Estimated by a model fitted to DFT

- HfZrO4 [Pc], Ge on Zr's site next to interstitial F, an ordered alloy: ML-estimated HSE06 (remark: shallow levels aren't counted) (1+/0) level relative to the valence band maximum 0.72 eV
- c-boron nitride, Cl-Mn pair (Cl_N–Mn_i): surrogate HSE06 (remark: shallow levels aren't counted) (3+/2+) level relative to the valence band maximum 2.27 eV
- gallium(III) nitride, Ge-Mn pair (Ge_Ga–Mn_Ga): surrogate HSE06 (remark: shallow levels aren't counted) (1+/0) level relative to the valence band maximum 1.17 eV
- rutile titania, Na-vacancy pair (Na_Ti–V_Ti): ML-HSE06 (remark: shallow levels aren't counted) (5−/7−) level relative to the valence band maximum 1.33 eV
- hafnium dioxide [Pca21], Ca-K pair (Ca_Hf–K_i): ML-predicted HSE06 (remark: shallow levels aren't counted) (1+/1−) level relative to the valence band maximum 1.03 eV
- C-type yttrium(III) oxide, S-Co pair (S_O–Co_i): surrogate HSE06 (remark: shallow levels aren't counted) (2+/1+) level relative to the valence band maximum 2.41 eV
- m-zirconium oxide, Fe-Co pair (Fe_Zr–Co_i): surrogate HSE06 (remark: shallow levels aren't counted) (1+/0) level relative to the valence band maximum 2.65 eV
- magnesia, Sn-Cr pair (Sn_Mg–Cr_i): estimated HSE06 (remark: shallow levels aren't counted) (4+/3+) level relative to the valence band maximum 2.29 eV
- diamond (carbon), Si-C pair (Si_C–C_i): ML-estimated HSE06 (remark: shallow levels aren't counted) (0/1−) level relative to the valence band maximum 3.33 eV
- θ-aluminium oxide [C2/m], F-Te pair (F_O–Te_O): surrogate HSE06 (remark: shallow levels aren't counted) (1+/1−) level relative to the valence band maximum 5.66 eV
- gallium(III) phosphide, Se-vacancy pair (Se_P–V_P): surrogate HSE06 (remark: shallow levels aren't counted) (2+/0) level relative to the valence band maximum 0.79 eV
- 2H-WS2 [P63/mmc], Cl on S's site next to a vacancy of W: surrogate HSE06 (remark: shallow levels aren't counted) (1−/2−) level relative to the valence band maximum 0.95 eV
- 2H-WSe2 [P63/mmc], C on W's site next to Ca on W's site: ML-HSE06 (remark: shallow levels aren't counted) (1−/2−) level relative to the valence band maximum 0.78 eV
- bixbyite indium sesquioxide [Ia-3], As-Co pair (As_O–Co_i): estimated HSE06 (remark: shallow levels aren't counted) (2+/1+) level relative to the valence band maximum 1.67 eV
- elemental silicon, Ge-O pair (Ge_Si–O_Si): surrogate HSE06 (remark: shallow levels aren't counted) (1+/0) level relative to the valence band maximum 0.49 eV
- zinc(II) oxide, F-Te pair (F_O–Te_O): ML-predicted HSE06 (remark: shallow levels aren't counted) (2+/1+) level relative to the valence band maximum 0.09 eV
- zinc-blende SiGe [F-43m], B on Ge's site next to interstitial Mn, an ordered alloy: ML-HSE06 (remark: shallow levels aren't counted) (1+/0) level relative to the valence band maximum 0.54 eV
- rutile germanium oxide [P42/mnm], P-W pair (P_O–W_Ge): ML-estimated HSE06 (remark: shallow levels aren't counted) (7+/5+) level relative to the valence band maximum 0.38 eV
- germanium, vacancy-Ni pair (V_Ge–Ni_i): ML-HSE06 (remark: shallow levels aren't counted) (0/1−) level relative to the valence band maximum 0.14 eV
- cubic Sc2O3 [Ia-3], Re on Sc's site next to interstitial Cu: ML-predicted HSE06 (remark: shallow levels aren't counted) (3+/2+) level relative to the valence band maximum 2.81 eV
- β-gallia, Mg-Nb pair (Mg_Ga–Nb_Ga): ML-predicted HSE06 (remark: shallow levels aren't counted) (1+/0) level relative to the valence band maximum 3.26 eV
- zinc telluride, vacancy-O pair (V_Te–O_i): ML-predicted HSE06 (remark: shallow levels aren't counted) (2+/0) level relative to the valence band maximum 0.93 eV
- 3C-SiC [F-43m], B on Si's site next to interstitial N: ML-predicted HSE06 (remark: shallow levels aren't counted) (0/1−) level relative to the valence band maximum 2.06 eV
- β-trisilicon tetranitride, In-Sn pair (In_Si–Sn_Si): surrogate HSE06 (remark: shallow levels aren't counted) (1−/3−) level relative to the valence band maximum 4.6 eV
- rhombohedral LaAlO3 [R-3c], C on Al's site next to Sr on La's site: estimated HSE06 (remark: shallow levels aren't counted) (0/2−) level relative to the valence band maximum 4.79 eV
- tetragonal rutile stannic oxide, Se-N pair (Se_O–N_i): ML-estimated HSE06 (remark: shallow levels aren't counted) (3+/2+) level relative to the valence band maximum 1.04 eV
- cadmium(II) telluride, In-W pair (In_Cd–W_Cd): estimated HSE06 (remark: shallow levels aren't counted) (2+/1+) level relative to the valence band maximum 0.73 eV
- indium gallium zinc oxide [P2/m], Sr-F pair (Sr_Zn–F_i), an ordered alloy: estimated HSE06 (remark: shallow levels aren't counted) (1+/0) level relative to the valence band maximum 0.47 eV
- alpha-quartz SiO2 [P3221], Re on Si's site next to Zr on Si's site: ML-estimated HSE06 (remark: shallow levels aren't counted) (3+/2+) level relative to the valence band maximum 0.81 eV
- alpha-beryllia, B-B pair (B_Be–B_Be): ML-estimated HSE06 (remark: shallow levels aren't counted) (2+/0) level relative to the valence band maximum 6.13 eV
- Cu2O [Pn-3m], In on Cu's site next to Na on Cu's site: estimated HSE06 (remark: shallow levels aren't counted) (1+/0) level relative to the valence band maximum 1.24 eV
- wurtzite AlN [P63mc], Mn on Al's site next to Mn on Al's site: ML-HSE06 (remark: shallow levels aren't counted) (0/1−) level relative to the valence band maximum 2.37 eV